ML estimates (not simulated directly).

1. In0.125Al0.875As0.5P0.5/Al0.75Ga0.25As0.6875P0.3125 heterojunction (substrate: GaAs(001)): ML-HSE06 with spin–orbit coupling (remark: this method failed a lab check) conduction band offset ΔEc (positive if lower in In0.125Al0.875As0.5P0.5) 0.10 eV
2. AlGaAs (25% Al)/AlAs heterojunction (substrate: GaAs(001)): ML-HSE06 with spin–orbit coupling (remark: this method failed a lab check) conduction band offset ΔEc (positive if lower in Al0.25Ga0.75As) -0.10 eV
3. SiGe (65.625% Ge)/SiGe (15.625% Ge) heterojunction (substrate: Si0.75Ge0.25(001)): ML-HSE06 with spin–orbit coupling (remark: this method failed a lab check) conduction band offset ΔEc (positive if lower in Si0.34375Ge0.65625) -0.27 eV
4. Si0.46875Ge0.53125/Si0.78125Ge0.125Sn0.09375 on Ge(001): ML-HSE06 with spin–orbit coupling (remark: this method failed a lab check) conduction band offset ΔEc (positive if lower in Si0.46875Ge0.53125) -0.15 eV
5. SiGe (75% Ge)/GeSn (6.25% Sn) heterojunction (substrate: Si0.75Ge0.25(001)): ML-HSE06 with spin–orbit coupling (remark: this method failed a lab check) conduction band offset ΔEc (positive if lower in Si0.25Ge0.75) 0.05 eV
6. In0.25Ga0.75As0.1875Sb0.8125/In0.5625Al0.3125Ga0.125Sb on MgSe0.1875Te0.8125(110): ML-HSE06 with spin–orbit coupling (remark: this method failed a lab check) conduction band offset ΔEc (positive if lower in In0.25Ga0.75As0.1875Sb0.8125) 0.64 eV
7. CdSeTe (87.5% Te)/In0.125Al0.25Ga0.625As0.0625P0.0625Sb0.875 heterojunction (substrate: CdTe(001)): ML-HSE06 with spin–orbit coupling (remark: this method failed a lab check) conduction band offset ΔEc (positive if lower in CdSe0.125Te0.875) -0.13 eV
8. InAs/InAlAs (37.5% In) heterojunction (substrate: Ge(110)): ML-HSE06 with spin–orbit coupling (remark: this method failed a lab check) conduction band offset ΔEc (positive if lower in InAs) 0.73 eV
9. InAs/InAsP (62.5% P) heterojunction (substrate: InP(001)): ML-HSE06 with spin–orbit coupling (remark: this method failed a lab check) conduction band offset ΔEc (positive if lower in InAs) 0.30 eV
10. InGaAs (81.25% In)/AlAs heterojunction (substrate: InP(001)): ML-HSE06 with spin–orbit coupling (remark: this method failed a lab check) conduction band offset ΔEc (positive if lower in In0.8125Ga0.1875As) 0.75 eV
11. ZnCdSe (31.25% Zn)/AlGaAs (18.75% Al) heterojunction (substrate: InP(001)): ML-HSE06 with spin–orbit coupling (remark: this method failed a lab check) conduction band offset ΔEc (positive if lower in Zn0.3125Cd0.6875Se) 0.30 eV
12. SiGe (96.875% Ge)/InP heterojunction (substrate: Ge(110)): ML-HSE06 with spin–orbit coupling (remark: this method failed a lab check) conduction band offset ΔEc (positive if lower in Si0.03125Ge0.96875) -0.06 eV
13. InP/CdSSe (37.5% Se) heterojunction (substrate: InP(001)): ML-HSE06 with spin–orbit coupling (remark: this method failed a lab check) conduction band offset ΔEc (positive if lower in InP) -0.26 eV
14. In0.5Al0.4375Ga0.0625As/GaAsSb (75% Sb) heterojunction (substrate: AlP0.0625Sb0.9375(001)): ML-HSE06 with spin–orbit coupling (remark: this method failed a lab check) conduction band offset ΔEc (positive if lower in In0.5Al0.4375Ga0.0625As) 0.09 eV
15. ZnSe/In0.125Al0.875As0.3125P0.6875 heterojunction (substrate: GaAs(001)): ML-HSE06 with spin–orbit coupling (remark: this method failed a lab check) conduction band offset ΔEc (positive if lower in ZnSe) -0.08 eV
16. GaAsP (81.25% P)/InGaAs (18.75% In) heterojunction (substrate: AlP(001)): ML-HSE06 with spin–orbit coupling (remark: this method failed a lab check) conduction band offset ΔEc (positive if lower in GaAs0.1875P0.8125) -0.31 eV
17. AlAsSb (56.25% Sb)/CdSTe (18.75% Te) heterojunction (substrate: InP(001)): ML-HSE06 with spin–orbit coupling (remark: this method failed a lab check) conduction band offset ΔEc (positive if lower in AlAs0.4375Sb0.5625) -1.00 eV
18. Ge0.90625Sn0.09375/Si0.90625Ge0.09375 on Si(110): ML-HSE06 with spin–orbit coupling (remark: this method failed a lab check) conduction band offset ΔEc (positive if lower in Ge0.90625Sn0.09375) 0.11 eV
19. ZnO/Mg0.3125Cd0.25Zn0.4375O heterojunction (substrate: In0.0625Ga0.9375N(0001)): ML-HSE06 with spin–orbit coupling (remark: this method failed a lab check) conduction band offset ΔEc (positive if lower in ZnO) -0.17 eV
20. InP/Al0.1875Ga0.8125As0.75P0.25 on AlAs0.75P0.25(110): ML-HSE06 with spin–orbit coupling (remark: this method failed a lab check) conduction band offset ΔEc (positive if lower in InP) 0.45 eV
21. In0.5Al0.1875Ga0.3125As/InAlAs (12.5% In) heterojunction (substrate: InP(110)): ML-HSE06 with spin–orbit coupling (remark: this method failed a lab check) conduction band offset ΔEc (positive if lower in In0.5Al0.1875Ga0.3125As) 0.62 eV
22. Ge/Al0.6875Ga0.3125As0.5625P0.4375 heterojunction (substrate: GaAs(110)): ML-HSE06 with spin–orbit coupling (remark: this method failed a lab check) conduction band offset ΔEc (positive if lower in Ge) 0.08 eV
23. Hg0.4375Cd0.5625S/In0.875Al0.125As on InP(001): ML-HSE06 with spin–orbit coupling (remark: this method failed a lab check) conduction band offset ΔEc (positive if lower in Hg0.4375Cd0.5625S) 0.33 eV
24. GaN/In0.1875Al0.375Ga0.4375N heterojunction (substrate: ZnO(0001)): ML-HSE06 with spin–orbit coupling (remark: this method failed a lab check) conduction band offset ΔEc (positive if lower in GaN) -0.04 eV
25. InAs/In0.375Al0.625As0.8125Sb0.1875 on In0.25Al0.75Sb(001): ML-HSE06 with spin–orbit coupling (remark: this method failed a lab check) conduction band offset ΔEc (positive if lower in InAs) 0.75 eV
26. MgZnO (31.25% Mg)/AlGaN (31.25% Al) heterojunction (substrate: GaN(0001)): ML-HSE06 with spin–orbit coupling (remark: this method failed a lab check) conduction band offset ΔEc (positive if lower in Mg0.3125Zn0.6875O) 0.29 eV
27. Ge/Zn0.75Mg0.25Se on GaAs(110): ML-HSE06 with spin–orbit coupling (remark: this method failed a lab check) conduction band offset ΔEc (positive if lower in Ge) 0.10 eV
28. GaAsSb (25% Sb)/InAlAs (12.5% In) heterojunction (substrate: Zn0.625Cd0.375Se(001)): ML-HSE06 with spin–orbit coupling (remark: this method failed a lab check) conduction band offset ΔEc (positive if lower in GaAs0.75Sb0.25) 0.34 eV
29. In0.6875Ga0.3125As0.5625P0.4375/GaAs heterojunction (substrate: In0.25Ga0.75As(001)): ML-HSE06 with spin–orbit coupling (remark: this method failed a lab check) conduction band offset ΔEc (positive if lower in In0.6875Ga0.3125As0.5625P0.4375) 0.20 eV
30. HgZnSe (25% Hg)/Al0.0625Ga0.9375P0.6875Sb0.3125 heterojunction (substrate: GaAs(001)): ML-HSE06 with spin–orbit coupling (remark: this method failed a lab check) conduction band offset ΔEc (positive if lower in Hg0.25Zn0.75Se) 0.73 eV
31. InGaSb (12.5% In)/InAsSb (12.5% Sb) heterojunction (substrate: GaSb(001)): ML-HSE06 with spin–orbit coupling (remark: this method failed a lab check) conduction band offset ΔEc (positive if lower in In0.125Ga0.875Sb) -0.80 eV
32. GaAsSb (56.25% Sb)/ZnSeTe (50% Te) heterojunction (substrate: InAs0.375P0.625(001)): ML-HSE06 with spin–orbit coupling (remark: this method failed a lab check) conduction band offset ΔEc (positive if lower in GaAs0.4375Sb0.5625) 0.44 eV